{"compound": "AlMgO10ScTe2Th", "space_group": "P-1", "method": "ML-r2SCAN", "heat of formation [eV per atom]": -2.6}
{"compound": "GaNbSn3Te4Zr3", "space_group": "C2", "method": "ML-r2SCAN", "heat of formation [eV per atom]": -0.6}